Estimates, from a fitted model

For each compound: ML-estimated highest phonon frequency [THz]; ML-estimated linear thermal expansion coefficient [×10⁻⁶ K⁻¹]
CGd$_2$Ge$_4$N$_6$ = 32.3 6.7
Sb$_{0.2}$Ge$_{0.8}$ = 7.59 10
Ba$_2$MoO$_5$ = 26.1 14
K$_6$SrTe$_4$ = 4.13 29
C$_4$Dy$_5$Ni$_3$ = 21.6 9
Bi$_2$O$_5$Ru = 20.5 12
Gd$_2$N$_3$Nb$_2$ = 17.8 8.0
Cu0.9Cs0.1O = 18.6 14
Na12Zn3Mg3As8 = 9.15 25
Ge$_3$Ni = 8.02 14
NaAgN2 = 41.7 28
AgKN$_2$ = 44.6 30
LiTeCAs = 38.7 17
LaO = 9.12 11
K2PtN2 = 31.2 26
Eu$_2$NiS$_4$ = 10.1 13